# Learned estimates of DFT results for materials that may not exist (not first-principles results)

We ran ML-r²SCAN and r²SCAN+rVV10 on MgHgS2 [Cm] and found that its electronic permittivity is 5.6. When Cs$_4$AgBiTe$_2$As$_2$S$_2$ [C2/m, monoclinic] is calculated with ML-r2SCAN, the electron effective mass is 0.5 electron masses. When the In$_{0.0625}$Al$_{0.9375}$As$_{0.5}$P$_{0.5}$–AlAs heterointerface, strained to GaAs (001) is calculated with ML-HSE06 + SOC (remark: this method failed a lab check), the electron barrier from the first layer into the second is 0.2 eV. We ran ML-r2SCAN on Li$_3$Ge [P6$_3$/mcm, hexagonal] and found that its phonon-limited resistivity at 300 K is 31 μΩ cm. We ran ML-r2SCAN on SrCa$_5$Mg$_3$ [P6$_3$/mcm, hexagonal] and found that its bulk modulus is 21 GPa. When In$_{31}$ZrTe$_{16}$S$_{32}$ [Cm, monoclinic] is calculated with ML-r2SCAN, the electronic permittivity is 6.0. When the (1 0 0) Mg$_{10}$Pa$_3$Mo$_6$O$_{36}$ surface [Cm, monoclinic] (from the bulk band edges) is calculated with ML-r2SCAN, the ionization energy is 6.8 eV. We ran ML-r2SCAN on Sr$_4$ZnRe$_3$O$_{12}$ [Im$\bar{3}$m, cubic] and found that its estimated band gap is 0.0 eV. When a cubic NaBr(100)/chalcopyrite CuBS$_2$(110) stack is calculated with ML-r²SCAN+rVV10 (remark: this method failed a lab check), the work of separation is 0.2 J/m². When amorphous Si$_{0.58}$C$_{0.31}$N$_{0.11}$ (2.301 g/cc) is calculated with ML-r²SCAN+rVV10 (remark: a learned potential made the glass), the Young's modulus is 148 GPa. We ran ML-r2SCAN on MgCo$_4$Ga$_5$ [P4/mmm, tetragonal] and found that its plasma frequency is 3.7 eV. When LaB$_2$O$_4$F [I4$_1$/amd, tetragonal] is calculated with ML-r2SCAN, the electronic permittivity is 2.9.